Estimates, from a fitted model

For each compound: ML-estimated elastic constant C12 [GPa]; ML-estimated modulus of elasticity [GPa]; ML-estimated incompressibility [GPa]
cubic Fe2MnS4 (Fd-3m, No. 227), 51 76 67
Ce0.9Sm0.1N, 75 182 140
Ho0.9Ce0.1, 27 58 40.0
RuRbBr4, 11 14.6 11.9
Ge3Pt7O14, 190 193 243
FeBrF, 36 45.3 35.8
trigonal CaH2S2 (P-3m1, No. 164), 20 29.7 20.7
NiPtV, 170 285 224
Fe0.1Mn0.9, 68 179 114
MnLa3B3O11, 90 131 125
CaKF3, 23 70 50
cubic CuAg3 (Fm-3m, No. 225), 100 95 112
KBr0.13Cl0.87, 7.4 22.6 17.8
Zr0.75Ti0.25Te0.94, 51 137 86
Sm2Zn3P2PbO5, 80 125 91
Ir3Al, 240 339 300
Zr3Si, 80 166 115
Ni0.85Au0.15, 150 189 182
cubic ZnCsF3 (Pm-3m, No. 221), 48 85 67
CoAlHf, 90 173 148
Sb6.54Te0.46Mo3, 74 153 112
Hf2Er2O7, 100 242 175
Si0.04Al0.76Co6.32W0.88, 170 267 211
Re3Sb5.02Te1.98, 56 93 70